Machine-learning estimates, not calculations

Q: What does ML-HSE06 give for the nearest-neighbour configuration of Cu at a site normally held by B and the Be-on-B substitution in hexagonal BN?
A: The defect-pair binding energy for Be_B(0) + Cu_B(+1) → Be_B–Cu_B(+1) is 1.18 eV.

Task: estimate the ML-HSE06 result for the Li_i-O_i pair in α-Al2O3.
Answer: stabilization energy of the pair in Li_i(+1) + O_i(-2) → Li_i–O_i(-1) 1.45 eV

Q: What does surrogate HSE06 give for a complex of a single H interstitial and an extra Co atom between lattice sites at nearest-neighbour separation in silicon (remark: shallow levels aren't counted)?
A: The +2/0 ionization level above the VBM is 0.06 eV.

Q: What does surrogate HSE06 give for the nearest-neighbour pair of the Li-on-Ge substitution and one Cu atom in place of a host Ge atom in tetragonal GeO2 (remark: shallow levels aren't counted)?
A: The position of the 0/-1 level above the VBM is 1.04 eV.

Task: estimate the ML-predicted HSE06 result for C on O's site next to interstitial vanadium (V, which isn't a vacancy) in monoclinic HfO2 [P21/c].
Answer: binding energy (positive if they attract) (Fermi level at the host's own trapped hole's level) -4.31 eV

Task: estimate the ML-predicted HSE06 result for a complex of Hf at an In site and S in place of one P atom in zinc-blende InP (remark: shallow levels aren't counted).
Answer: +1/0 thermodynamic level below the CBM 0.05 eV

Task: estimate the ML-r2SCAN result for Ba(i), q = +2 in SiO2 [P3221] (α-quartz).
Answer: hopping barrier for long-range diffusion 0.46 eV

Q: What does ML-r2SCAN give for vacancy-mediated arsenic diffusion in ZnTe [F-43m] (zinc-blende, on Te's site, paired with a vacancy of Te, charge +1)?
A: The migration energy is 1.57 eV.